Estimated by a model fitted to DFT

estimated HSE06 gives the Li-W pair (Li_i–W_Hf) in baddeleyite-type HfO2 a complex binding energy for W_Hf^{2+} + Li_i^{1+} → (W_Hf–Li_i)^{3+} (energy released on pairing) of -0.2 eV.
ML-predicted HSE06 gives Zn on Si's site next to a vacancy of C in 4H-SiC (P63mc) a complex binding energy for Zn_Si^{1-} + Vac_C^{2+} → (Zn_Si–Vac_C)^{1+} (energy released on pairing) of 2.48 eV.